Compound  Symmetry  System  Method  Defect formation enthalpy ΔH_f [eV]
orthorhombic AgPt4Si4Zn3  Pbcn  neutral Zn vacancy, Zn-rich  ML-r2SCAN meta-GGA  0.9
cubic N7Si4Ta  F-43m  neutral N vacancy, N-rich  ML-r2SCAN meta-GGA  3.8
cubic GaU  Pm-3m  neutral Ga vacancy, Ga-rich  ML-r2SCAN meta-GGA  1.9
tetragonal Cu4NaSe3  P4/mmm  neutral Cu vacancy, Cu-rich  ML-r2SCAN meta-GGA  -0.1
orthorhombic O3W  Pbcm  neutral O vacancy, O-rich  ML-r2SCAN meta-GGA  3.6
triclinic Ba23Mo8O48Pb  P1  neutral O vacancy, O-rich  ML-r2SCAN meta-GGA  3.2
tetragonal Ni2SiV  I4/mmm  neutral vanadium vacancy, V-rich  ML-r2SCAN meta-GGA  0.9
RbBa3Zr4O12  Im-3m  neutral O vacancy, O-rich  ML-r2SCAN meta-GGA  0.1
monoclinic Ca6Ga2Se9  C2/c  neutral Se vacancy, Se-rich  ML-r2SCAN meta-GGA  2.7
Ca2HfTiO6  R-3  neutral O vacancy, O-rich  ML-r2SCAN meta-GGA  6.5
monoclinic NiO6V2  C2/m  neutral vanadium vacancy, V-rich  ML-r2SCAN meta-GGA  11.3
orthorhombic CaNiSc2  Pmc2_1  neutral Ni vacancy, Ni-rich  ML-r2SCAN meta-GGA  1.3
tetragonal Ga2NbPd9  P4/mmm  neutral Ga vacancy, Ga-rich  ML-r2SCAN meta-GGA  2.9
Fe4C13O12Se4  P-1  neutral O vacancy, O-rich  ML-r2SCAN+rVV10  4.9
cubic Cu3In2O12Sb2Sr  Pn-3  neutral O vacancy, O-rich  ML-r2SCAN meta-GGA  3.7
monoclinic C2K2O6Pt  C2/m  neutral O vacancy, O-rich  ML-r2SCAN meta-GGA  3.9